Estimated by a model fitted to DFT

ML-HSE06 predicts that migration of interstitial Co in Ge in Fd-3m (diamond-cubic, charge +2) has a migration barrier of 0.46 eV.
ML-r2SCAN gives C_int [0] in zinc-blende CdTe a rate-limiting migration barrier of 0.69 eV.
ML-HSE06 predicts that Sb interstitial with charge +1 in AlN in P63mc (wurtzite) has a migration enthalpy of 1.58 eV.
ML-estimated r2SCAN predicts that O substituting Ir and migrating via a Ir vacancy in Ir (fcc) has an energy barrier for diffusion (excluding formation) of 1.53 eV.
surrogate r2SCAN predicts that interstitial N [+1] in HfO2 (monoclinic) has an energy barrier for diffusion (excluding formation) of 2.3 eV.
ML-estimated r2SCAN gives the Mn interstitial with charge +3 in LaAlO3 in R-3c (rhombohedral) a migration barrier of 1.54 eV.
estimated r2SCAN predicts that substitutional As on the C sublattice diffusing with a C vacancy in charge state +1 in diamond has a rate-limiting migration barrier of 8.66 eV.
ML-estimated r2SCAN gives F on interstitial sites in charge state -1 in ZnS (zinc-blende) a migration energy of 1.14 eV.
surrogate HSE06 predicts that Mg atom at an interstitial site carrying total charge 0 in Si2N2O in Cmc21 (orthorhombic) has a migration barrier of 0.67 eV.
ML-r2SCAN gives Ta_i in charge state +2 in ZrO2 in P42/nmc (tetragonal) an activation energy for migration of 2.37 eV.
ML-r2SCAN gives the B interstitial, q = +3 in GeO2 (α-quartz) a diffusion barrier of 0.91 eV.
surrogate HSE06 gives As_i in the 0 charge state in silicon a migration energy of 0.33 eV.
ML-estimated HSE06 gives Ta atom at an interstitial site in charge state +5 in La2O3 (hexagonal) a kinetic barrier to long-range diffusion of 1.77 eV.
ML-predicted r2SCAN gives interstitial S, q = +2 in zinc-blende ZnTe a migration barrier of 0.65 eV.
ML-r2SCAN gives Cd substituting In and migrating via a In vacancy, q = -4 in bixbyite In2O3 a migration enthalpy of 2.1 eV.
ML-r2SCAN gives the C interstitial carrying total charge +2 in SiGe (ordered zinc-blende) a migration enthalpy of 0.83 eV.